Approximate values from a learned model for possibly hypothetical materials (not calculations):

ML-PBEsol predicts that Ti9Hf4SiN5 (space group Pmmm) has a formation energy of -1.2 eV per atom.
ML-r2SCAN gives CaTi(PO4)2 (space group C2/c) a direction-averaged coefficient of linear thermal expansion (CLTE) at room temperature of 10 ppm/K.
ML-r2SCAN+rVV10 predicts that Pt2SnTb6 (space group Fddd) has an ωp of 1.7 eV.
ML-r2SCAN+rVV10 gives the (101) Ag2La9NaTe12 surface (space group P1) a surface energy σ of 0.6 J m⁻².
ML-r2SCAN gives a neutral Si vacancy in Sc2Ti2AuSi (space group P4mm) (Si-rich) a formation energy of 3.4 eV.
ML-r2SCAN gives Ti2LiN3 (space group P6_3/mmc) a K0 of 176 GPa.
ML-r2SCAN gives Al4Y2AuAg2Li3O12 (space group C2/m) a formation energy of -2.7 eV per atom.
ML-HSE06 gives amorphous Si19Se81 (remark: a learned potential made the glass) a predicted E_gap (excl. tail states) of 2.5 eV.
ML-r2SCAN predicts that amorphous Si84N16 (at.%, ρ = 2.321 g/cm³) (remark: a learned potential made the glass) has a static k value of 16.
ML-r2SCAN gives amorphous Fe79P21 oxide (remark: a learned potential made the glass) a static k value of 11.
ML-r2SCAN gives a Nb6C5/Ga2AsSb(001) stack an interfacial energy of 1.2 J m⁻².
ML-r2SCAN+rVV10 predicts that the Hf(10-10)/1L-arsenene contact has an ideal work of separation (unrelaxed) of 5.3 J m⁻².
ML-r2SCAN predicts that Ba2PoO4 (space group I4/mmm) has a K0 of 89 GPa.
ML-r2SCAN+U gives W2FeMn4NaO12 (space group P1) a formation energy of -2.1 eV per atom.
ML-HSE06 with spin–orbit coupling predicts that In0.1875Al0.6875Ga0.125As/InxAl1−xP (x = 0.25), coherently strained to (001)-oriented Al0.1875Ga0.8125P (remark: this method failed a lab check) has a conduction band discontinuity ΔEc (positive if higher in In0.25Al0.75P) of -0.1 eV.
ML-r2SCAN+rVV10 predicts that In6MgHfLa2Se15 (space group P2_1/m) has a mh* of 1.1 m_0.
ML-r2SCAN+rVV10 gives Rb2Ba3Al4Sn2Te12 (space group P-1) a predicted band gap of 2.0 eV.
ML-HSE06 gives the (0001) KCaCO3F surface (space group P-6m2) (from the bulk band edges) a valence band maximum below the vacuum level of 6.0 eV.
ML-r2SCAN gives ordered Pt7Al0.5In0.5 (space group P-3) an ωp of 4.0 eV.
an ML model of a learned potential gives amorphous Ce64Si32Sr4 oxide a density (d) of 4.0 g/cc.
ML-HSE06 gives UI3Cl5 (space group Pmma) a high-frequency dielectric constant of 4.1.
ML-RPBE predicts that the (111) surface of InGa2Ni9 (space group Pm-3m) has an adsorption energy of atomic hydrogen at the GGA-RPBE level of -0.6 eV.
ML-r2SCAN+rVV10 gives RbN3(112) with a Mg3Nb6O11(01-12) overlayer (remark: this method failed a lab check) an interface separation energy of 1.1 J m⁻².
ML-r2SCAN predicts that Al3GaSr (space group I4mm) has an ωp of 4.3 eV.
an ML model of a dielectric-dependent hybrid with spin–orbit coupling predicts that BaxPb1−xTiO3 (x = 0.5)/Sr0.5Pb0.5Sn0.5Ti0.5O3, coherently strained to (001)-oriented BaTi0.5Ge0.5O3 (remark: this method failed a lab check) has a conduction band discontinuity ΔEc (positive if higher in Sr0.5Pb0.5Sn0.5Ti0.5O3) of 1.2 eV.
ML-r2SCAN predicts that InZn4Ba4 (space group P4_2/n) has a formation energy of -0.2 eV per atom.
ML-r2SCAN with HSE06 band edges gives tellurium-site vanadium in Nd4N2Te3 (space group Pnma) (in the growth that favours it most) (remark: further charges may be stable) a formation energy with the Fermi level at midgap of 2.4 eV.
ML-r2SCAN+U+rVV10 predicts that the (10-1) MoInCa2O6 surface (space group C2/m) has a valence band maximum below the vacuum level of 4.7 eV.
ML-r2SCAN gives ZnSiO3 (space group P4bm) (at 300 K) an isotopically pure lattice thermal conductivity of 4 W/mK.
ML-HSE06 with spin–orbit coupling predicts that AlxGa1−xP (x = 0.75)/AlAs, coherently strained to (110)-oriented Ge (remark: this method failed a lab check) has a valence band discontinuity ΔEv (positive if higher in Al0.75Ga0.25P) of -0.2 eV.
ML-r2SCAN+rVV10 predicts that Ca(111)/Ta2O5(100) (remark: this method failed a lab check) has a work of interfacial separation per unit area of 2.0 J m⁻².
ML-r2SCAN with hybrid band edges predicts that an amorphous Dy0.8La0.2O1.5/1L-MoS2 gate stack (remark: a learned potential made the glass; this method failed a lab check; 4f levels left out) has a conduction band offset (Dy0.8La0.2O1.5 minus MoS2) of 3.4 eV.